Machine-learning estimates, not calculations

| Compound | Space group | System | Method | Result |
|---|---|---|---|---|
| antiferrodistortive SrTiO3 | - | pair made of a Be substitutional on Sr and a C substitutional on O (BeSr–CO) | estimated hybrid DFT (HSE06) | Eb (neutral pair from neutral constituents, energy cost of separating the pair) 1.06 eV |
| cubic Y2O3 | - | pair made of a Hf substitutional on Y and C at an interstitial site (Hf_Y–C_i) | ML-estimated hybrid DFT (HSE06) | Eb (neutral pair from neutral constituents, energy cost of separating the pair) 2.29 eV |
| 2H-WSe2 | - | pair made of an Ag substitutional on W and a Li substitutional on W (AgW–LiW) | ML-estimated hybrid DFT (HSE06) | Eb (Ag_W^{-1} + Li_W^{-1} → (Ag_W–Li_W)^{-2}, energy cost of separating the pair) 1.25 eV |
| 4H-SiC | P63mc | pair made of a Ca substitutional on Si and a Si vacancy (CaSi–VSi) | surrogate hybrid DFT (HSE06) | Eb (Ca_Si^{-2} + V_Si^{-1} → (Ca_Si–V_Si)^{-3}, energy cost of separating the pair) -0.36 eV |
| m-ZrO2 | - | pair made of a Ni substitutional on Zr and a Se substitutional on O (NiZr–SeO) | ML-predicted hybrid DFT (HSE06) | Eb (neutral pair from neutral constituents, energy cost of separating the pair) 2.57 eV |
| HfZrO4 | Pc | pair made of a Ca substitutional on Hf and a Mg substitutional on Zr (CaHf–MgZr), long-range-ordered alloy | ML-estimated hybrid DFT (HSE06) | Eb (Ca_Hf^{-2} + Mg_Zr^{-2} → (Ca_Hf–Mg_Zr)^{-4}, energy cost of separating the pair) -0.54 eV |
| rhombohedral LaAlO3 | - | pair made of an As substitutional on Al and an As substitutional on O (AsAl–AsO) | surrogate hybrid DFT (HSE06) | Eb (As_Al^{+2} + As_O^{+3} → (As_Al–As_O)^{+5}, energy cost of separating the pair) -0.5 eV |
| zinc-blende InP | F-43m | interstitial Cu next to interstitial F | surrogate hybrid DFT (HSE06) | Eb (neutral pair from neutral constituents, energy cost of separating the pair) 1.65 eV |
| 2H-AlN | - | pair made of a Ca substitutional on Al and Be at an interstitial site (Ca_Al–Be_i) | ML-predicted hybrid DFT (HSE06) | Eb (Fermi level at the conduction band minimum, energy cost of separating the pair) 0.4 eV |
| β-Si3N4 | P63/m | pair made of a Si antisite on the N site and Be at an interstitial site (Si_N–Be_i) | ML-predicted hybrid DFT (HSE06) | Eb (Si_N^{-1} + Be_i^{+2} → (Si_N–Be_i)^{+1}, energy cost of separating the pair) 2.84 eV |
| monoclinic Ga2O3 | - | pair made of a B substitutional on Ga and a N substitutional on O (BGa–NO) | ML-hybrid DFT (HSE06) | Eb (B_Ga^{0} + N_O^{-1} → (B_Ga–N_O)^{-1}, energy cost of separating the pair) 0.02 eV |
| alpha-quartz GeO2 | P3121 | pair made of an Y substitutional on Ge and Li at an interstitial site (Y_Ge–Li_i) | estimated hybrid DFT (HSE06) | Eb (Fermi level at the host's own trapped hole's level, energy cost of separating the pair) -0.31 eV |
| baddeleyite-type HfO2 | - | pair made of a Li substitutional on Hf and H at an interstitial site (Li_Hf–H_i) | ML-hybrid DFT (HSE06) | Eb (neutral pair from neutral constituents, energy cost of separating the pair) 5.42 eV |
| zincblende SiGe | - | pair made of a B substitutional on Ge and a Ca substitutional on Si (BGe–CaSi), long-range-ordered alloy | estimated hybrid DFT (HSE06) | Eb (neutral pair from neutral constituents, energy cost of separating the pair) 0.82 eV |
| alpha-BeO | - | pair made of a Ga substitutional on Be and a Si substitutional on O (GaBe–SiO) | ML-predicted hybrid DFT (HSE06) | Eb (neutral pair from neutral constituents, energy cost of separating the pair) 5.35 eV |
| ceria (CeO2) | Fm-3m | interstitial H next to interstitial N | ML-estimated hybrid DFT (HSE06) | Eb (neutral pair from neutral constituents, energy cost of separating the pair) 2.06 eV |
| wurtzite GaN | P63mc | As on Ga's site next to P on N's site | ML-hybrid DFT (HSE06) | Eb (Fermi level at the valence band maximum, energy cost of separating the pair) 0.27 eV |
| α-Al2O3 | R-3c | Sn on Al's site next to interstitial Al | ML-predicted hybrid DFT (HSE06) | Eb (Sn_Al^{-1} + Al_i^{0} → (Sn_Al–Al_i)^{-1}, energy cost of separating the pair) 2.2 eV |
| periclase (MgO) | - | pair made of a Na substitutional on Mg and a Te substitutional on O (NaMg–TeO) | ML-estimated hybrid DFT (HSE06) | Eb (Na_Mg^{-1} + Te_O^{+2} → (Na_Mg–Te_O)^{+1}, energy cost of separating the pair) 1.38 eV |
| Ge-I | - | pair made of Al on a lattice site and Li on a lattice site (AlGe–LiGe) | surrogate hybrid DFT (HSE06) | Eb (Al_Ge^{-1} + Li_Ge^{-1} + h⁺ → (Al_Ge–Li_Ge)^{-1}, energy cost of separating the pair) 0.46 eV |
| diamond cubic Si | - | pair made of Sb on a lattice site and Cu at an interstitial site (Sb_Si–Cu_i) | surrogate hybrid DFT (HSE06) | Eb (Sb_Si^{+1} + Cu_i^{0} + e⁻ → (Sb_Si–Cu_i)^{0}, energy cost of separating the pair) 0.25 eV |
| zincblende ZnSe | F-43m | pair made of a S substitutional on Se and a Si substitutional on Zn (SSe–SiZn) | ML-hybrid DFT (HSE06) | Eb (neutral pair from neutral constituents, energy cost of separating the pair) 0.4 eV |
| InGaZnO4 | P2/m | B on Zn's site next to Re on In's site, an ordered alloy | surrogate hybrid DFT (HSE06) | Eb (neutral pair from neutral constituents, energy cost of separating the pair) 0.15 eV |
| h-BN | P63/mmc | pair made of a C substitutional on N and a Mn substitutional on B (CN–MnB) | surrogate hybrid DFT (HSE06) | Eb (C_N^{0} + Mn_B^{+1} → (C_N–Mn_B)^{+1}, energy cost of separating the pair) 2.21 eV |
| quartz (SiO2) | P3221 | pair made of a C substitutional on O and interstitial Si (C_O–Si_i) | ML-hybrid DFT (HSE06) | Eb (C_O^{-1} + Si_i^{0} → (C_O–Si_i)^{-1}, energy cost of separating the pair) 3.67 eV |
| CuAu-I ordered InGaAs2 | - | pair made of a Ca substitutional on Ga and a Ga antisite on the As site (CaGa–GaAs), long-range-ordered alloy | ML-estimated hybrid DFT (HSE06) | Eb (Ca_Ga^{-1} + Ga_As^{+1} + 2 h⁺ → (Ca_Ga–Ga_As)^{+2}, energy cost of separating the pair) 0.79 eV |
| zincblende GaSb | - | pair made of a N substitutional on Sb and H at an interstitial site (N_Sb–H_i) | estimated hybrid DFT (HSE06) | Eb (Fermi level at the conduction band minimum, energy cost of separating the pair) 1.27 eV |
| c-In2O3 | - | pair made of a B substitutional on In and F at an interstitial site (B_In–F_i) | ML-estimated hybrid DFT (HSE06) | Eb (B_In^{0} + F_i^{0} → (B_In–F_i)^{0}, energy cost of separating the pair) 0.83 eV |
| A-La2O3 | - | pair made of a Re substitutional on La and a Zn substitutional on La (ReLa–ZnLa) | ML-predicted hybrid DFT (HSE06) | Eb (Re_La^{+4} + Zn_La^{+1} → (Re_La–Zn_La)^{+5}, energy cost of separating the pair) 0.18 eV |
| ZnTe | F-43m | Be on Zn's site next to P on Te's site | ML-estimated hybrid DFT (HSE06) | Eb (Fermi level at the valence band maximum, energy cost of separating the pair) 0.05 eV |
| zincblende GaP | F-43m | pair made of an Al substitutional on Ga and a W substitutional on Ga (AlGa–WGa) | surrogate hybrid DFT (HSE06) | Eb (Al_Ga^{0} + W_Ga^{+2} → (Al_Ga–W_Ga)^{+2}, energy cost of separating the pair) -0.05 eV |
| Si2N2O | Cmc21 | vacancy of O next to interstitial Fe | ML-predicted hybrid DFT (HSE06) | Eb (neutral pair from neutral constituents, energy cost of separating the pair) 1.36 eV |